Rough figures, taken from calculations and perturbed at random

Substitutional Sb paired with substitutional Pt in diamond cubic Si [Fd3̄m, no. 227] was studied in approximate HSE06 hybrid DFT (remark: at or just beyond a band edge in HSE06), where its ε(2+/1+) − E_v equals -0.15 eV. Within approximate HSE06 hybrid DFT, O on N's site next to Sc on Al's site in wurtzite AlN [P63mc] is found to have an acceptor ionization energy (0/1-) of 5.17 eV. Be on Ga's site next to Fe on Ga's site in wurtzite GaN [P63mc] was studied in approximate HSE06 hybrid DFT, where its E_b ((Be(Ga)–Fe(Ga))• from Be(Ga)× + Fe(Ga)× + h⁺, energy released on pairing) equals 0.23 eV. Within approximate HSE06 hybrid DFT, O on the C site paired with Ge on the Si site in 4H-SiC [P6₃mc, no. 186] is found to have an E_b ((Ge(Si)–O(C))•• from Ge(Si)× + O(C)••, energy released on pairing) of 0.08 eV. Sr on the Hf site paired with C on the O site in monoclinic HfO₂ [P2₁/c, no. 14] was studied in approximate HSE06 hybrid DFT, where its ε(3-/4-) − E_v equals 4.3 eV. Mg on Hf's site in HfZrO4 [Pc] (an ordered alloy) was studied in approximate HSE06 hybrid DFT (remark: the host may rearrange around Mg_Hf(0)), where its acceptor ionization energy (0/1-) equals 1.31 eV. Within approximate HSE06 hybrid DFT, C on the O site paired with Be on the Ga site in monoclinic Ga₂O₃ is found to have an ε(1-/2-) − E_v of 3.97 eV. Within approximate HSE06 hybrid DFT, Si on the Al site paired with Ga on the Al site in α-Al₂O₃ is found to have an E_b ((Ga(Al)–Si(Al))′ from Ga(Al)× + Si(Al)′, energy released on pairing) of -0.2 eV.